According to ML-r2SCAN+rVV10, the Im3̄m Na (110)/I4₁/amd ZrSiO₄ (110) interface (remark: this method failed a lab check) has an interface separation energy of 0.70 J m-2.

At the ML-r2SCAN+rVV10 level, the (001) surface of Ba2Pd4PtBi3 (space group P-4m2) shows a workfunction of 2.43 eV.

According to ML-r2SCAN+rVV10, Y5MgBi3P2 (space group R32) has a plasma frequency of 1.75 eV.

At the ML-r²SCAN level, monoclinic LaHo₃Sc₄O₁₂ (space group Pm) shows a total (electronic + ionic) dielectric constant of 27.3.

At the ML-r2SCAN+rVV10 level, a-Si₃₀C₇₀ (at.%, mass density 2.755 g cm⁻³) (remark: a learned potential made the glass) shows a formation energy relative to the pure elements of 0.49 eV per atom.

According to ML-r²SCAN, triclinic BaCa₈MoN₈ (space group P1̄) has a B0 of 76 GPa.

According to ML-r²SCAN, the neutral v_Sn defect in hexagonal VSn₂ (space group P6₄22) (Sn-rich limit) has a defect formation enthalpy ΔHf of 1.35 eV.

At the ML-r²SCAN level, rhombohedral Zr₂Sc₄CrGaSi (space group R3̄m) shows a plasma frequency of 2.06 eV.

According to ML-RPBE, orthorhombic LaSn₂ (011) (space group Imma) has an adsorption energy of OH calculated with the RPBE functional of -0.95 eV.

According to ML-r2SCAN on a learned potential's paths, migration of the Ba vacancy in orthorhombic BaCO₃ (space group P2₁2₁2₁) (ion charge: 2, path: the easiest) has a migration energy ΔEm of 0.92 eV.

At the ML-r2SCAN+U and HSE06 level, monoclinic YCo₂F₉ (space group C2) shows a total (electronic + ionic) dielectric constant of 7.8.

According to ML-r²SCAN, Sr2Pd4Ru3 (space group Cmce) has an enthalpy of formation of -0.16 eV per atom.